Estimates, from a fitted model

compound | ML-estimated band gap [eV]
Zn3Cs2Te4 2.71
BaCa2TeO6 4.18
Ga2Li2SiSe6 3.11
RuVS 0.26
Ti4S9Br8 1.69
In3.6Bi0.4Te3 0.51
FeOBr (P21/c) 2.29
Cu2FeF6 2.67